Calculated results with some random noise added

polar orthorhombic HfO2 [Pca21], aluminum atom occupying a hafnium lattice site next to an oxygen vacancy by approximate HSE => charge-state transition level (0/-) referenced to the VBM 4.64 eV